According to ML-r2SCAN+rVV10 with HSE06 band edges, a film of cubic Pd(111) on rhombohedral MgCN₂(011̄2), coincidence cell 2 (remark: this method failed a lab check) has an n-type SBH of 3.09 eV. According to ML-r2SCAN+rVV10 with HSE06 band edges, a film of tetragonal NbP(001) on rhombohedral MgAl₂Se₄(0001), coincidence cell 2 (remark: this method failed a lab check) has an n-type SBH of 0.21 eV. At the ML-r2SCAN+rVV10 with HSE06 band edges level, a film of cubic Ag(111) on cubic SrCl₂(111) (remark: this method failed a lab check) shows an n-type SBH of 2.60 eV. According to ML-r2SCAN+rVV10 with HSE06 band edges, P-6m2 NbN(10-10) on Pm-3m SrTiO3(110), fit 2 (remark: this method failed a lab check) has an n-type SBH of 0.35 eV. According to ML-r2SCAN+rVV10 with HSE06 band edges, a film of tetragonal BaNb₇O₉(001) on cubic LiF(100), coincidence cell 2 (remark: this method failed a lab check) has an n-type SBH of 5.23 eV. According to ML-r2SCAN+rVV10 with HSE06 band edges, Fm-3m NbN(100) on I4/mmm Ba2ZrO4(001) (remark: this method failed a lab check) has an n-type SBH of 0.47 eV. According to ML-r2SCAN+rVV10 with HSE06 band edges, a film of cubic YSb(100) on tetragonal SrWO₄(001) (remark: this method failed a lab check) has an n-type SBH of 1.04 eV. According to ML-r2SCAN+rVV10 with HSE06 band edges, a film of cubic YNi₂(111) on orthorhombic Sr₂GeSe₄(100) (remark: this method failed a lab check) has an n-type SBH of 0.37 eV.